Ta3Au4 (space group I4/mmm) was studied in ML-r2SCAN meta-GGA, where its cohesive energy Ec equals 5.50 eV/atom.

Within ML-r2SCAN meta-GGA, ScNi2Sn6Pd2 (space group #157) is found to have a cohesive energy Ec of 4.08 eV/atom.

Within ML-r2SCAN meta-GGA, ZnSb7Au4 (space group #2) is found to have a cohesive energy Ec of 2.77 eV/atom.

Within ML-r2SCAN meta-GGA, Li8Ag3Ge3IrO12 (space group #65) is found to have a cohesive energy Ec of 4.41 eV/atom.

Within ML-r2SCAN meta-GGA, Sn4Rh3Sb2 (space group #12) is found to have a cohesive energy Ec of 4.17 eV/atom.

Within ML-r²SCAN+rVV10, AlRhS3 (space group #148) is found to have a cohesive energy Ec of 4.61 eV/atom.

Zn7Ga3 (space group #2) was studied in ML-r2SCAN meta-GGA, where its cohesive energy Ec equals 1.85 eV/atom.

C16H14Br2Te2 (space group #1) was studied in ML-r²SCAN+rVV10, where its cohesive energy Ec equals 4.81 eV/atom.

LaCaSnSi3 (space group #69) was studied in ML-r2SCAN meta-GGA, where its cohesive energy Ec equals 4.38 eV/atom.

Cs2SiBr6 (space group Fm-3m) was studied in ML-r²SCAN+rVV10, where its cohesive energy Ec equals 3.10 eV/atom.

Y11Cd9GeTe4Pd5 (space group #156) was studied in ML-r²SCAN+rVV10, where its cohesive energy Ec equals 4.10 eV/atom.

Within ML-r²SCAN+rVV10, CsRb3Zn2Hg2As4 (space group P-1) is found to have a cohesive energy Ec of 2.16 eV/atom.

Zn2PdRhCu2Al2 (space group #115) was studied in ML-r2SCAN meta-GGA, where its cohesive energy Ec equals 3.92 eV/atom.

Within ML-r2SCAN meta-GGA, Cu4Mn (space group #166) is found to have a cohesive energy Ec of 3.81 eV/atom.

In3PRh3Br18F5 (space group C2/m) was studied in ML-r²SCAN+rVV10, where its cohesive energy Ec equals 3.02 eV/atom.

NaGdTi4Sn6SO21 (space group #194) was studied in ML-r2SCAN meta-GGA, where its cohesive energy Ec equals 5.53 eV/atom.

Ac3Y2In9GaCu3 (space group #25) was studied in ML-r2SCAN meta-GGA, where its cohesive energy Ec equals 3.58 eV/atom.

Th2Mg2Sn (space group #127) was studied in ML-r2SCAN meta-GGA, where its cohesive energy Ec equals 3.91 eV/atom.

NiPd3Sb2 (space group #36) was studied in ML-r2SCAN meta-GGA, where its cohesive energy Ec equals 4.04 eV/atom.

Within ML-r²SCAN+rVV10, Y2LuInCBr8 (space group #1) is found to have a cohesive energy Ec of 4.40 eV/atom.

Sc4InN5 (space group #139) was studied in ML-r2SCAN meta-GGA, where its cohesive energy Ec equals 5.93 eV/atom.

Ti2BiTePd4 (space group #99) was studied in ML-r2SCAN meta-GGA, where its cohesive energy Ec equals 4.27 eV/atom.

Within ML-r2SCAN meta-GGA, Sc2MoO5 (space group #194) is found to have a cohesive energy Ec of 6.45 eV/atom.

Sc2Ga2Al5 (space group #123) was studied in ML-r2SCAN meta-GGA, where its cohesive energy Ec equals 3.91 eV/atom.

Ni4GeCu3 (space group #167) was studied in ML-r2SCAN meta-GGA, where its cohesive energy Ec equals 4.33 eV/atom.

ZrSiHg2CO8 (space group #82) was studied in ML-r²SCAN+rVV10, where its cohesive energy Ec equals 5.25 eV/atom.

MgAg(SO4)2 (space group P-1) was studied in ML-r2SCAN meta-GGA, where its cohesive energy Ec equals 4.32 eV/atom.

Within ML-r2SCAN meta-GGA, AcTiVO6 (space group #149) is found to have a cohesive energy Ec of 6.55 eV/atom.

Within ML-r2SCAN meta-GGA, Rh3Cu22Ag2Au9 (space group #12) is found to have a cohesive energy Ec of 3.86 eV/atom.

Within ML-r2SCAN meta-GGA, Ba8Sr3Mg2Pt8Au3 (space group #65) is found to have a cohesive energy Ec of 4.17 eV/atom.

BaCa2LaNi (space group #123) was studied in ML-r2SCAN meta-GGA, where its cohesive energy Ec equals 3.02 eV/atom.

Li2BiNbO6 (space group #14) was studied in ML-r2SCAN meta-GGA, where its cohesive energy Ec equals 4.91 eV/atom.